Estimates for ideal, clean interfaces

According to ML-estimated r²SCAN+rVV10, I41/amd TiO2(101) on Fdd2 Au2O3(010) has a work of separation of 2.2 J/m².